Surrogate-model predictions

| compound | functional | remark | work of separation [J/m²] |
|---|---|---|---|
| Cu3Sn(021) (Pmmn)/La(111) (Fm-3m) stack | ML-predicted r²SCAN+rVV10 | - | 2.4 |
| ZnSnAs2(110) (I-42d)/ScF3(110) (Pm-3m) stack | ML-predicted r²SCAN+rVV10 | - | 0.7 |
| Mg(10-10) (P6_3/mmc)/YCuS2(100) (Pnma) stack | ML-predicted r²SCAN+rVV10 | this method failed a lab check: work of separation | 0.7 |
| Cu6Sn5(100) (C2/c)/Ru7B3(10-10) (P6_3mc) stack | ML-predicted r²SCAN+rVV10 | - | 3.3 |
| VTc(111) (Pm-3m)/K3P(0001) (P6_3/mmc) stack | ML-predicted r²SCAN+rVV10 | this method failed a lab check: work of separation | 0.9 |
| P4/nmm LaOCl(001) on P42/nmc HfO2(001) | ML-predicted r²SCAN+rVV10 | - | 0.3 |
| Cs(111) (Im-3m)/Ag2BaS2(0001) (P-3m1) stack | ML-predicted r²SCAN+rVV10 | this method failed a lab check: work of separation | 0.4 |
| BaPd(010) (Cmcm)/Cu15Si4(110) (I-43d) stack | ML-predicted r²SCAN+rVV10 | - | 1.9 |
| SiO2(001) (I-42d)/ScNbO4(010) (P2/c) stack | ML-predicted r²SCAN+rVV10 | - | 2.4 |
| ZrGe2(010) (Cmcm)/La2Hf2O7(110) (Fd-3m) stack | ML-predicted r²SCAN+rVV10 | this method failed a lab check: work of separation | 1.4 |
| C(111) (Fd-3m)/Sm2O2S(0001) (P-3m1) stack | ML-predicted r²SCAN+rVV10 | - | 2.2 |
| Ni(111) (Fm-3m)/HfGe2(021) (Cmcm) stack | ML-predicted r²SCAN+rVV10 | - | 3 |